Values estimated by a neural network for known or invented materials (not calculations):

Cd<sub>2</sub>TeSe [I-42d], evaluated at temperature T = 300 K
functional: ML-r2SCAN+rVV10
isotopically pure lattice thermal conductivity: 3.7 W/(m K)

HfTi<sub>5</sub>FeO<sub>13</sub> [R-3], V<sub>Ti</sub>
functional: ML-HSE
remark: further charges may be stable
transition level above valence band (0/-1): 0.76 eV

SrPd(WO<sub>4</sub>)<sub>2</sub> [C2/c]
functional: ML-r²SCAN
remark: without LO-TO splitting
top optical phonon: 918 cm⁻¹

Fe<sub>2</sub>CuGe<sub>2</sub> on a N-terminated diamond (111) substrate
functional: ML-r2SCAN with HSE06 band edges
remark: this method failed a lab check
electron barrier: 0.98 eV

CsRbSc<sub>2</sub>ZnCl<sub>10</sub> [C2/m]
functional: ML-HSE
predicted band gap: 5.00 eV

CaReO<sub>4</sub> [P2/c]
functional: ML-r²SCAN
bulk modulus: 104 GPa

SrIn<sub>2</sub>Se<sub>4</sub> [Fddd], In<sub>Se</sub>
functional: ML-HSE
remark: further charges may be stable
transition level above valence band (0/-1): 2.16 eV

Mo (110)/SrO-ended SrTiO<sub>3</sub> (001)
functional: ML-r2SCAN+rVV10
remark: this method failed a lab check
work of separation: 1.05 J/m²

double perovskite Sr<sub>2</sub>DyNbO<sub>6</sub>, Sm<sub>Dy</sub>, at the chemical potential limit most favorable to the defect
functional: ML-r2SCAN with HSE06 band edges
remark: further charges may be stable
formation energy with Fermi level in mid gap: 0.13 eV

WRhPt [Imm2]
functional: ML-r²SCAN
shear modulus: 152 GPa

TiCo<sub>2</sub>Ni<sub>5</sub>Pt<sub>4</sub> [P4/mmm]
functional: ML-r²SCAN
bulk modulus: 225 GPa

amorphous Hf65Ti20Al15 oxide
functional: ML-r2SCAN with HSE06's shift
remark: a learned potential made the glass; this method failed a lab check
predicted Tauc gap: 4.31 eV

Ba<sub>2</sub>Ga<sub>2</sub>O<sub>5</sub> [C2/c], evaluated at temperature T = 300 K
functional: ML-r2SCAN+U
isotopically pure lattice thermal conductivity: 1.40 W/(m K)

Ag (111)/CoSi<sub>2</sub> (110)
functional: ML-r2SCAN+rVV10
remark: this method failed a lab check
work of separation: 2.38 J/m²

GaAs0.5Sb0.5/Al0.6875Ga0.3125As0.8125Sb0.1875 on InP(001)
functional: ML-HSE06 + spin-orbit coupling
remark: this method failed a lab check
electron barrier from the first layer into the second: 0.31 eV

ZnSb2Te2P2Se9 [C2]
functional: ML-r2SCAN+rVV10
remark: without LO-TO splitting
top optical phonon: 441 cm⁻¹

amorphous W48Zn29Al23 oxide
functional: ML-r2SCAN+rVV10
remark: a learned potential made the glass
Young's modulus: 54 GPa

ScTi<sub>2</sub>O<sub>6</sub> [R-3m], (01-18) face
functional: ML-r²SCAN
surface energy: 0.59 J/m²

Rb<sub>2</sub>PdSi<sub>2</sub>Cl<sub>12</sub> [P2<sub>1</sub>/m]
functional: ML-r2SCAN+rVV10
energy of formation: -1.57 eV per atom

Nb [Im-3m], dilute Pt solute
functional: ML-r²SCAN
heat of solution from its element: -1.91 eV

InAg7Pt7S [Fm-3m]
functional: ML-r²SCAN
shear modulus: 39.8 GPa

Y16Hf15TiO56 [R-3m]
functional: ML-r²SCAN
predicted band gap: 3.31 eV

Mg8Cu3NiTe4O24 [I4/mmm]
functional: ML-HSE
electronic permittivity: 3.65

a-Se<sub>0.79</sub>Ti<sub>0.21</sub>
functional: ML-r2SCAN+rVV10
remark: a learned potential made the glass
Young's modulus: 21.2 GPa